Machine-learning estimates, not calculations

| formula | functional | remark | work of separation W_sep [J m⁻²] |
|---|---|---|---|
| Cmcm Nb2B3(111) on Pm-3m CoAl(110) | ML-r²SCAN+rVV10 | - | 3.85 |
| orthorhombic SrSnO₃ (010) covered by cubic PdCu₃ (100) | ML-r²SCAN+rVV10 | this method failed a lab check: work of separation | 1.86 |
| Pm-3m YZn(100) on Cmce Bi2TeO6(010) | ML-r²SCAN+rVV10 | this method failed a lab check: work of separation | 6.64 |
| trigonal PtS₂ (0001) covered by hexagonal Ho (0001) | ML-r²SCAN+rVV10 | this method failed a lab check: work of separation | 3.11 |